Estimated by a model fitted to DFT

Q: What does ML-estimated HSE06 give for the Na_i defect paired with an extra Li atom between lattice sites at nearest-neighbour distance in 4H-SiC?
A: The stabilization energy of the pair in Li_i(+1) + Na_i(+1) → Li_i–Na_i(+2) is -0.16 eV.